Crystal  Space group  Theory  Interband ε2 (1.25 eV)
Y5Cu6As5P4  I4mm  ML-r²SCAN+rVV10  15
orthorhombic PtSc2As  Amm2  ML-r2SCAN  12
tetragonal Ga2NiCoY  I-4m2  ML-r2SCAN  25
hexagonal V4GeC2P  P-6m2  ML-r2SCAN  35
cubic Bi4In4NbSc3  F-43m  ML-r2SCAN  28
monoclinic In2Au2Pd3  C2/m  ML-r2SCAN  13
orthorhombic Al2Pd2P  Ccc2  ML-r2SCAN  19
monoclinic Cu2CoFe3In12Mg6  P2/m  ML-r2SCAN  44
orthorhombic Sn2Nb2Zr3Y3Te15  Cmcm  ML-r²SCAN+rVV10  9
triclinic Cu3Sn4TePd  P1  ML-r2SCAN  46
trigonal RhSn4Mn3TaLa2  P-3m1  ML-r2SCAN  24
hexagonal Ni15Zn4Sc20Mg  P-62m  ML-r2SCAN  20